ML estimates for possibly hypothetical materials:

According to ML-r2SCAN with HSE06 band edges, W on Nb's site in Sr2YNbO6 (space group Fm-3m) (remark: further charges may be stable) has an ε(0/+) − E$_v$ of 3.85 eV.

According to ML-r2SCAN+rVV10, amorphous Hf65Zr31La4 oxide (remark: a learned potential made the glass) has a formation energy relative to the pure elements of -3.72 eV/atom.